Estimates, from a fitted model

Product: minrecordite (CaZnC₂O₆)
ML-estimated thermal conductivity: 2.67 W/(m K)

Product: Pt₂Ni (I4/mmm)
ML-estimated ΔH_f: -0.06 eV/atom

Product: Ba₀.₄₂Ni₄Sb₆.₆₁Sn₅.₃₉
ML-estimated Young's modulus: 97 GPa

Product: AlBRe
ML-estimated bulk modulus: 359 GPa

Product: Ni₅Sc₆
ML-estimated ΔH_f: -0.48 eV/atom

Product: NbP6Re2W12
ML-estimated electrical resistivity: 56 μΩ·cm

Product: MoSCl₄
ML-estimated energy gap: 2.72 electron-volts

Product: Hf₀.₉₂Sc₀.₀₈
ML-estimated Poisson ratio: 0.32